Surrogate-model predictions

We ran ML-r²SCAN+rVV10 on Fm-3m Ir(111) on C2/m ZnV2O6(001) (remark: this method failed a lab check: work of separation) and found that its interfacial work of separation is 1.3 J/m².
We ran ML-r²SCAN+rVV10 on hexagonal Zr₃Al₃C₅(0001)/cubic InAs(111)A (remark: this method failed a lab check: work of separation) and found that its interfacial work of separation is 1.59 J/m².
When R-3 BiI3(01-12) on F-43m GaN(110) is calculated with ML-r²SCAN+rVV10, the interfacial work of separation is 0.54 J/m².
When cubic Rb₂PbCl₆(110)/cubic InAs(110) is calculated with ML-r²SCAN+rVV10, the interfacial work of separation is 0.71 J/m².
When Ti(0001) on a B-terminated aluminium diboride-type YB₂(0001) substrate is calculated with ML-r²SCAN+rVV10 (remark: this method has passed no lab check, and failed one on pairs that react), the interfacial work of separation is 6.97 J/m².
We ran ML-r²SCAN+rVV10 on cubic RbF(100)/kesterite Cu₂ZnGeTe₄(001) and found that its interfacial work of separation is 0.45 J/m².
When bcc W(110)/rhombohedral KPrS₂(101̄4) is calculated with ML-r²SCAN+rVV10 (remark: this method failed a lab check: work of separation), the interfacial work of separation is 1.27 J/m².
When hexagonal Hf(101̄0)/tetragonal ZrH₂(101) is calculated with ML-r²SCAN+rVV10, the interfacial work of separation is 2.76 J/m².
We ran ML-r²SCAN+rVV10 on orthorhombic Cu₂GeTe₃(121)/tetragonal Mo₅Ge₃(110) and found that its interfacial work of separation is 2.62 J/m².
When AgMg(110) on a W5Si3-type W₅Si₃(101) substrate is calculated with ML-r²SCAN+rVV10 (remark: this method has passed no lab check, and failed one on pairs that react), the interfacial work of separation is 2.51 J/m².
We ran ML-r²SCAN+rVV10 on cubic FeNi₃(111)/orthorhombic Si₂N₂O(100) (remark: this method failed a lab check: work of separation) and found that its interfacial work of separation is 2.27 J/m².
We ran ML-r²SCAN+rVV10 on B2 YAg(110)/antifluorite Ir₂P(100) and found that its interfacial work of separation is 4.41 J/m².